Learned estimates of DFT results for possibly hypothetical materials (not first-principles results)

[ML-r2SCAN] Li2BeCl4 in Fddd, No. 70, (101)-oriented surface: ionization potential = 7.72 eV
[ML-r2SCAN] LaMg2NiGa in I4mm, No. 107: elastic shear modulus = 21.6 GPa
[ML-r2SCAN] Rb2SnU3O12 in R-3m, No. 166, temperature: 300: isotropic average of the lattice thermal conductivity tensor at room temperature without isotopic disorder (phonon Boltzmann equation, r2SCAN meta-GGA) = 1.56 W/m·K
[ML-r2SCAN+U] Ba4Sr2Co6O15 in P-1, No. 2, calculated at 300 K: phonon thermal conductivity of the isotopically pure crystal = 1.53 W/m·K
[ML-r2SCAN] Cu3TaTe3S in R3m, No. 160, (11-20)-oriented surface: surface energy γ = 0.57 J/m^2
[ML-r2SCAN with hybrid band edges] amorphous Ba0.8Al0.2O1.1 on Ga2AsSb (remark: a learned potential made the glass; this method failed a lab check): conduction-band offset ΔE_c (barrier for electrons) = 1.86 eV
[ML-r2SCAN+rVV10] La31Y in Pm-3m, No. 221: elastic shear modulus = 15.5 GPa
[ML-r2SCAN with HSE06 band edges] Be4B on Si(001) (remark: this method failed a lab check): Schottky barrier to the conduction band = 0.44 eV
[ML-r2SCAN+rVV10] a-Hf–Sc–O–N (33.3 at.% Hf, 3.3 at.% Sc, 46.9 at.% O and 16.5 at.% N) (remark: a learned potential made the glass): ΔE_f = -3.19 eV per atom
[ML-r2SCAN+rVV10] a-Pb22.4Zr13.9Hf4.5O59.2 (remark: a learned potential made the glass): gravimetric density = 7.41 g/cm³
[ML-r2SCAN+U] Na3Li12Mn2MoO12 in P-42m, No. 111, calculated at 300 K: phonon thermal conductivity of the isotopically pure crystal = 3.3 W/m·K
[ML-r2SCAN] Nb4B in Cmcm, No. 63, (130)-oriented surface: surface energy γ = 2.62 J/m^2
[ML-r2SCAN] ScNbN2 in P-3m1, No. 164, neutral vacancy on the N sublattice, N-rich limit: ΔE_f = 3.64 eV
[ML-r2SCAN] amorphous SiO2/HfO2 with a mixed-oxide dipole layer (50% In, 50% Tm) (remark: a learned potential made the glass; this method failed a lab check; the HfO2 is largely crystalline): threshold voltage shift ΔV_th = -0.167 V
[ML-r2SCAN] K23PdNb4O32 in Cm: predicted band gap = 0.72 eV
[ML-r2SCAN+rVV10] Cmce BaB2Se6(001) on C2/m MgMoO4(110) (remark: this method failed a lab check): work of interfacial separation = 0.27 J/m^2
[ML-r2SCAN] Nb3Sb in I-42m: elastic shear modulus = 68 GPa
[ML-r2SCAN with HSE06 band edges] Au2(Se2O5)(SeO3)2 in C2/c, C on O's site (remark: further charges may be stable): (0/-1) acceptor level above the valence band = 2.39 eV
[ML-r2SCAN] La2YGe2 in C2/m: electrical resistivity at 300 K = 197 uOhm cm
[ML-r2SCAN] scandium molybdate in P-421m, No. 113: CBM effective mass = 1.72 m_e
[ML-r2SCAN] Th2Ni7 in P41, No. 76: ω_p = 1.92 eV
[ML-r2SCAN] Mg3Cd2O5 in R-3m, No. 166: electronic part of the relative permittivity at the r²SCAN level = 3.98
[ML-r2SCAN with HSE06's shift] a-Ta–La–Sr–O–N (22.9 at.% Ta, 9.5 at.% La, 2.8 at.% Sr, 45.3 at.% O and 19.4 at.% N) (remark: a learned potential made the glass; this method failed a lab check): predicted Tauc-plot optical bandgap = 3.64 eV
[ML-r2SCAN+rVV10] film of Mo (110) on wurtzite-structured GaN (10−10) (remark: this method failed a lab check): work of separation (WoS) = 2.97 J/m^2